ML-r2SCAN+rVV10 with HSE06 band edges predicts that the Se(W) defect in SSeW (P-6m2) (in the growth regime where the defect forms most readily) (remark: further charges may be stable) has an energy of defect formation with the Fermi level at the gap centre of 3.70 eV.